Surrogate-model predictions

Crystal; Symmetry; System; Method; Remark; Result
tetragonal TiSrO₃; I4/mcm, tetragonal; migration of the F_{O}–V_{O} pair, singly positive; ML-predicted r2SCAN; -; migration barrier 1.9 eV
wurtzite AlN; P63mc; Mn on Al's site next to Na on Al's site; ML-predicted HSE06; -; binding energy Eb (positive if bound) for Mn_{Al}¹⁺ + Na_{Al}¹⁻ → (Mn_{Al}–Na_{Al})⁰ 1.51 eV
fluorite CaF₂; -; pair made of calcium-site tantalum and calcium-site sodium; ML-predicted HSE06; -; binding energy Eb (positive if bound) for Na_{Ca}¹⁻ + Ta_{Ca}⁰ → (Na_{Ca}–Ta_{Ca})¹⁻ 0.14 eV
β-Ga₂O₃; -; pair made of gallium-site iron and gallium-site aluminum; ML-predicted HSE06; shallow levels aren't counted; trap level Et − Ev (1+/0) 0.67 eV
MgO; Fm-3m; Li on Mg's site next to Se on O's site; ML-HSE06; -; binding energy Eb (positive if bound) for neutral pair from neutral constituents 1.86 eV
theta-Al₂O₃; -; pair made of oxygen-site selenium and aluminum-site magnesium; surrogate HSE06; shallow levels aren't counted; trap depth Ec − Et (1+/0) 4.93 eV
monoclinic ZrO₂; -; pair made of a copper interstitial and oxygen-site nitrogen; ML-HSE06; -; binding energy Eb (positive if bound) for n-type limit, EF = Ec 0.15 eV
InP; -; pair made of indium-site lanthanum and indium-site carbon; estimated HSE06; shallow levels aren't counted; trap level Et − Ev (1+/1-) 1.29 eV
rutile SnO2; P42/mnm; C on O's site next to interstitial Ni; surrogate HSE06; shallow levels aren't counted; trap level Et − Ev (4+/2+) 1.37 eV
diamond (C); -; pair made of a substitutional sulfur dopant and a substitutional potassium dopant; ML-estimated HSE06; -; binding energy Eb (positive if bound) for K_{C}¹⁻ + S_{C}²⁺ → (K_{C}–S_{C})¹⁺ 5.12 eV
GaSb; -; fluorine diffusing interstitially, singly negative; ML-predicted r2SCAN; -; migration barrier 0.95 eV
BeO; P63mc; Te migration by the interstitial mechanism, wurtzite, charge +6; estimated r2SCAN; -; migration barrier 4.47 eV
zinc-blende GaAs; F-43m; Be on Ga's site next to Nb on Ga's site; ML-HSE06; -; binding energy Eb (positive if bound) for neutral pair from neutral constituents 1.03 eV
α-quartz GeO₂; P3₁21, trigonal; carbon diffusing interstitially, doubly positive; estimated HSE06; -; migration barrier 1.36 eV
cubic Y2O3; Ia-3; Ga on Y's site next to interstitial Ni; ML-HSE06; shallow levels aren't counted; trap level Et − Ev (1+/0) 3.12 eV
diamond cubic Si; Fd-3m; Re on Si's site next to interstitial Cr; ML-predicted HSE06; shallow levels aren't counted; trap level Et − Ev (2+/1+) 0.31 eV
zinc-blende SiGe; -; pair made of a lithium interstitial and germanium-site silver, ordered alloy; ML-estimated HSE06; shallow levels aren't counted; trap level Et − Ev (0/1-) 0.57 eV
CuAu-type GaInAs₂; -; pair made of an arsenic monovacancy and arsenic-site bromine, ordered alloy; ML-estimated HSE06; -; binding energy Eb (positive if bound) for neutral pair from neutral constituents 0.05 eV
monoclinic ZnGaInO₄; P2/m, monoclinic; pair made of indium-site tungsten and oxygen-site fluorine, ordered alloy; estimated HSE06; -; binding energy Eb (positive if bound) for F_{O}¹⁺ + W_{In}²⁺ → (F_{O}–W_{In})³⁺ -0.61 eV
rhombohedral TaLiO₃; R3c, rhombohedral; calcium diffusing interstitially, doubly positive; ML-predicted HSE06; -; migration barrier 1.73 eV
2H-MoS₂; P6₃/mmc, hexagonal; pair made of a potassium interstitial and molybdenum-site iron; ML-predicted HSE06; -; binding energy Eb (positive if bound) for p-type limit, EF = Ev 0.03 eV
ferroelectric orthorhombic HfO₂; -; pair made of a nickel interstitial and a chromium interstitial; estimated HSE06; shallow levels aren't counted; trap level Et − Ev (0/1-) 4.95 eV
beta-Si₃N₄; P6₃/m, hexagonal; pair made of an oxygen interstitial and silicon-site zirconium; surrogate HSE06; shallow levels aren't counted; trap depth Ec − Et (0/2-) 3.45 eV
Ir; Fm-3m; O migration by the vacancy mechanism, fcc, on Ir's site, paired with a vacancy of Ir; ML-estimated r2SCAN; -; migration barrier 1.56 eV